According to ML-r2SCAN meta-GGA, boric oxide (#169) has a static dielectric constant κ of 5.55.
At the ML-r2SCAN meta-GGA level, C13H13N3O (#7) shows a static dielectric constant κ of 3.91.
At the ML-r2SCAN meta-GGA level, Sm2TlC3O7 (#70) shows a static dielectric constant κ of 12.8.
According to ML-r2SCAN meta-GGA, K2AgGa3F12 (#166) has a static dielectric constant κ of 8.9.